Approximate values: calculated results with some random noise added.

Note that the approximate DFT-HSE06 energy for Si-site substitution in the Si0.75Ge0.25 interior with respect to the main interfacial site for Al replacing Ge or Si at the interface between Si0.75Ge0.25 and the Si(110) substrate (1.19×10¹⁴ per cm²) (remark: the alloy is an ordered stand-in) is about -0.03 eV.
Approximate DFT-HSE06 | substitutional Sb on the As site at the In0.25Ga0.75As/GaAs(001) interface (1.56×10¹⁴ per cm²) | ΔE (substituting for As in GaAs atomic layer 2, relative to the main interface site) | -0.01 eV
Within the approximate DFT-r2SCAN approximation, the energy on the As site in the fourth atomic layer of GaAs relative to the main interface site for substitutional Te on the As site at the Al0.25Ga0.75As/GaAs(001) interface (1.56×10¹⁴ per cm²) takes the value -0.01 eV.
Checked the approximate DFT-HSE06 energy for In-site substitution in the InP interior with respect to the main interfacial site for Ga- or In-site Sc at the In0.5Ga0.5As-on-InP(001) interface (1.43×10¹⁴ per cm²) and got about 0.0 eV.
For a system consisting of substitutional O on the As site at the In0.25Ga0.75As/GaAs(001) interface (1.56×10¹⁴ per cm²), the approximate DFT-r2SCAN energy on the As site in the fourth atomic layer of GaAs relative to the main interface site is 0.3 eV.
For Al- or Ga-site Si at the Al0.5Ga0.5As-on-GaAs(001) interface (1.56×10¹⁴ per cm²), the ΔE (substituting for Ga in GaAs atomic layer 2, relative to the main interface site) expected from approximate DFT-r2SCAN is 0.0 eV.
Method: approximate DFT-r2SCAN; property: energy on the Si site in the first atomic layer of Si0.5Ge0.5 relative to the main interface site; structure: N replacing Ge or Si at the interface between Si0.5Ge0.5 and the Si(111) substrate (1.95×10¹⁴ per cm²) (remark: another sort of site lies lower; the alloy is an ordered stand-in); value: 0.00 eV.
Applied to an interstitial copper atom at the interface of In0.5Al0.5As grown on (001)-oriented InP (1.43×10¹⁴ per cm²), approximate DFT-HSE06 gives the energy change on moving from the main interface site to an interstitial site in the interior of InP as 0.02 eV.
Question: For Sb replacing Ge or Si at the interface between Si0.5Ge0.5 and the Si(110) substrate (1.19×10¹⁴ per cm²) (remark: the alloy is an ordered stand-in), what is the energy for Si-site substitution in the Si0.5Ge0.5 interior with respect to the main interfacial site in approximate DFT-r2SCAN? Answer: 0.02 eV.
Using approximate DFT-HSE06, we find that the total energy with the impurity replacing Si in the first atomic layer of Si minus that with it at the main interface site for lead substituted for germanium or silicon at the interface of Ge grown on Si(111) (1.95×10¹⁴ per cm²) is about 0.06 eV.
In the approximate DFT-r2SCAN description of Al- or Ga-site Ge at the Al0.5Ga0.5As-on-GaAs(001) interface (1.56×10¹⁴ per cm²), the energy on the Ga site in the first atomic layer of Al0.5Ga0.5As relative to the main interface site is 0.00 eV.
Approximate DFT-HSE06 energy on the substitutional site in the interior of Ge relative to the main interface site for Si0.5Ge0.5 on Ge(001) with a substitutional Sn impurity (Ge or Si site) at the interface (1.55×10¹⁴ per cm²) (remark: the alloy is an ordered stand-in): 0.01 eV.
For the E(Si site, 6th atomic layer of Si) − E(main interface site) of B replacing Ge or Si at the interface between Si0.5Ge0.5 and the Si(111) substrate (1.95×10¹⁴ per cm²) (remark: the alloy is an ordered stand-in), approximate DFT-r2SCAN yields about 0.27 eV.
Property: ΔE (substituting for Si in Si0.5Ge0.5 atomic layer 2, relative to the main interface site); system: Si0.5Ge0.5 on Ge(001) with a substitutional Sb impurity (Ge or Si site) at the interface (1.55×10¹⁴ per cm²) (remark: the alloy is an ordered stand-in); approximate DFT-r2SCAN value: 0.02 eV.
The approximate DFT-HSE06 value of the ΔE (interstitial in Si bulk minus main interface site) for the Na interstitial at the interface between GaP and the Si(001) substrate (1.69×10¹⁴ per cm²) is about 0.02 eV.
